Every entry in this file is a machine-learned estimate of what the listed functional would return, not a calculated or measured result. Some random noise has been added.

Applied to interstitial Cr as a nearest neighbour of substitutional Ga on the Si site in SiGe, ordered as zinc blende (the real alloy is random), ML-predicted HSE06 gives the pair binding strength (energy by which the neutral pair lies below its separate neutral constituents) as about 1.44 eV.
The short answer is that the ML-predicted HSE06 interstitial detachment energy (cost of moving the added interstitial far from the cluster, all species neutral) for the complex formed when interstitial Ru joins the vacancy-centred As2V cluster in silicon is about 2.7 eV.
In ML-predicted HSE06, the total association energy (energy released when the vacancy and all dopants come together, all species neutral) associated with a vacancy decorated with three Sn and one Ga on adjacent substitutional sites in Si (Fd-3m) is 3.4 eV.
This section concerns an interstitial Mn atom adjacent to the Ag-on-Si substitution in SiGe, ordered as zinc blende (the real alloy is random), whose binding energy (separated minus paired, all defects neutral) in ML-predicted HSE06 is 2.0 eV.
